NiGa3ON3 (P1), Si-on-Ga substitution by ML-DD-RSH-CAM (remark: further charges may be stable) -> (+1/0) thermodynamic transition level above the valence band edge 2.51 eV
ZnSnAsP (I212121), P-site vacancy by ML-DD-RSH-CAM (remark: further charges may be stable) -> (+1/0) thermodynamic transition level above the valence band edge 0.46 eV
zinc metatitanate (R3c), Eu-on-Zn substitution by ML-r²SCAN with HSE06 band edges (remark: further charges may be stable) -> (+1/0) thermodynamic transition level above the valence band edge 3.09 eV
zirconium tungstate (F-43m), O-site vacancy by ML-r²SCAN with HSE06 band edges (remark: further charges may be stable) -> (+1/0) thermodynamic transition level above the valence band edge 3.80 eV
strontium sulphide (Fm-3m), Sb-on-S substitution by ML-DD-RSH-CAM (remark: further charges may be stable) -> (+1/0) thermodynamic transition level above the valence band edge 1.31 eV
AgAlTeSe (I212121), Sr on Ag's site by ML-r²SCAN+rVV10 with HSE06 band edges (remark: further charges may be stable) -> (+1/0) thermodynamic transition level above the valence band edge 2.02 eV
SiGe (P21/c), P on Ge's site by ML-r²SCAN with HSE06 band edges (remark: further charges may be stable) -> (+1/0) thermodynamic transition level above the valence band edge 1.02 eV
ordered Ga0.8In0.2Sb (R3m), Sb-on-Ga antisite defect by ML-r²SCAN+rVV10 with HSE06 band edges (remark: further charges may be stable) -> (+1/0) thermodynamic transition level above the valence band edge 0.50 eV
ordered CuAlSe1.5S0.5 (C2), P-on-S substitution by ML-r²SCAN with HSE06 band edges (remark: further charges may be stable) -> (+1/0) thermodynamic transition level above the valence band edge 0.15 eV
BaMg3O4 (Cm), Mg-site vacancy by ML-HSE06 (remark: further charges may be stable) -> (+1/0) thermodynamic transition level above the valence band edge 0.70 eV
C13H14CuN4O2S (P-1), O-site vacancy by ML-HSE06 (remark: further charges may be stable) -> (+1/0) thermodynamic transition level above the valence band edge 0.43 eV
BGO (BGO), O interstitial by ML-r²SCAN with HSE06 band edges (remark: further charges may be stable) -> (+1/0) thermodynamic transition level above the valence band edge 0.83 eV
BaSr7BeZn7O16 (P3m1), Zn interstitial by ML-r²SCAN with HSE06 band edges (remark: further charges may be stable) -> (+1/0) thermodynamic transition level above the valence band edge 3.22 eV
LiCuCO3 (P21/c), Mg-on-Cu substitution by ML-DD-RSH-CAM (remark: further charges may be stable) -> (+1/0) thermodynamic transition level above the valence band edge 3.42 eV
Ag2CdO4 (I41/a), Te-on-O substitution by ML-HSE06 (remark: further charges may be stable) -> (+1/0) thermodynamic transition level above the valence band edge 1.30 eV
BaGa2As2 (P21/c), La-on-Ba substitution by ML-DD-RSH-CAM (remark: further charges may be stable) -> (+1/0) thermodynamic transition level above the valence band edge 1.60 eV